Estimated by a model fitted to DFT

According to estimated HSE06, Sn on C's site next to interstitial Cu in diamond (remark: shallow levels aren't counted) has a ε(0/-1) referenced to the valence band edge of 4.07 eV.
At the ML-HSE06 level, substitutional Al on the Ga site paired with a single K atom replacing In at nearest-neighbour distance in InGaZnO4 (P2/m) (an ordered alloy) (remark: shallow levels aren't counted) shows a transition level above valence band (0/-1) of 0.89 eV.